# Predictions of a model fitted to DFT (not first-principles results)

With ML-r2SCAN meta-GGA, we obtain for Ag3Zn6Al in P21/m a B of 96 GPa.
Calculations on SmGaCo2Si3Ni5 in R3m with ML-r2SCAN meta-GGA yield a B of 170 GPa.
With ML-r2SCAN meta-GGA, we obtain for HfZr2Rh2PdAl3 in Amm2 a B of 157 GPa.
With ML-r2SCAN meta-GGA, we obtain for ErCuRu in P63/mmc a B of 127 GPa.